Surrogate-model predictions for possibly hypothetical materials.

When trigonal Pr2O2Se(01-11) on a tetragonal SrS2(112) substrate is calculated with ML-r2SCAN+rVV10, the minimum interfacial distance is 2.48 angstrom.

We ran ML-r2SCAN+rVV10 on cubic Mo3Ge(100) on a cubic Ca(100) substrate and found that its minimum interfacial distance is 2.86 angstrom.

We ran ML-r2SCAN+rVV10 on P-3m1 TiTe2(0001) on Fm-3m TiN(100) and found that its minimum interfacial distance is 2.97 angstrom.

We ran ML-r2SCAN+rVV10 on fcc Ag(100) on a cubic Mg2Sn(111) substrate and found that its minimum interfacial distance is 2.71 angstrom.